Machine-learned estimates follow: all values approximate what the named method would give, and none is a calculation or measurement. Some random noise has been added.

Applied to an interstitial Zn atom at an interface site in the PtSn2 (relaxed from COD 1539835)/Si(001) stack (remark: an idealized interface), ML-r2SCAN gives the interfacial segregation energy (energy at the preferred interface site, taking the semiconductor interior as zero) as about -2.43 eV.
Applied to substitutional C on the Zn site and Au on the Zn sublattice on neighbouring sites in ZnS (F-43m) (remark: all defects neutral), ML-HSE06 gives the pairwise binding energy as 3.4 eV.
What does ML-HSE06 give for the neutral binding energy (referenced to the two isolated neutral defects, positive if pairing is favoured) of As substituting for Mo directly beside the C-on-Mo substitution in monolayer MoTe2? about 1.03 eV.
Property: defect-pair binding energy; system: a pair of adjacent defects in Sc2O3 (Ia-3) comprising one Hf atom in an interstitial position and In substituting for Sc (remark: all defects neutral); ML-HSE06 value: 1.4 eV.
What does ML-r2SCAN give for the segregation energy (negative when the best interface site is more stable than a site inside the semiconductor) of Sb at a site normally held by Si placed at the Ga-on-SiGe(001) interface (remark: an idealized interface)? -1.0 eV.
In this work, the work of separation (relaxed, with the impurity staying on whichever surface gives the lower energy) for the interface between Ba(110) and Y-ended aluminium diboride-type YB2(11-21) containing H at 5.4 atoms per nm² (remark: this method has passed no lab check, and failed one on pairs that react) at the ML-r2SCAN+rVV10 level is about 1.2 J/m².
The predicted binding energy (neutral pair relative to its separate neutral parts, positive if bound) for P at a site normally held by Se and an interstitial Ta atom in adjacent positions in the WSe2 (P63/mmc) lattice, using ML-HSE06, is 2.47 eV.
We consider Sb(0001) on TiSi2(001) (C54 structure) with an amount of O equivalent to 0.56 ML trapped beneath the film (remark: this method has passed no lab check, and failed one on pairs that react), for which the ML-r2SCAN+rVV10 relaxed separation energy per unit area is 0.7 J/m².
